Estimated by a model fitted to DFT

zinc-blende GaSb, Y_Ga-V_Ga complex / ML-predicted HSE06 / binding energy in the neutral charge state 0.42 eV
SiC [P63mc], Mg_Si–V_Si complex carrying total charge -4, 4H / ML-estimated r2SCAN / long-range migration barrier 3.52 eV
θ-Al2O3, complex of a Ga atom occupying an Al site and interstitial Cu / ML-predicted HSE06 (remark: shallow levels aren't counted) / ε(+2/+1) above the valence band maximum 2.14 eV
wurtzite GaN [P63mc], interstitial Li next to interstitial N / ML-predicted HSE06 / association energy for Li_i(+1) + N_i(0) → Li_i–N_i(+1) 0.52 eV